Within ML-DFT-r2SCAN, TiVMo₁₄ [Cmmm, #65] is found to have a plasma frequency of 6.93 eV. the orthorhombic PtSi(011)/trigonal Li₂ZrF₆(101̄1) interface was studied in ML-r²SCAN+rVV10 (remark: this method failed a lab check), where its work per unit area to separate the interface into two free surfaces equals 0.38 J/m². The (100) surface of Sr2TiO4 [I4/mmm] (from the bulk band edges) was studied in ML-DFT-HSE06, where its ionisation energy equals 5.33 eV. TiGeZn [Cmcm, #63] was studied in ML-DFT-r2SCAN, where its compression modulus equals 118 GPa.